ML estimates for real and hypothetical materials (not first-principles results)

When an AuCu3/Cd2SeTe(001) Schottky contact is calculated with ML-r²SCAN, the interfacial energy is 0.8 J m⁻². When a FeNi/cadmium selenide (0001) Schottky contact is calculated with ML-r²SCAN, the interfacial energy is 1.8 J m⁻².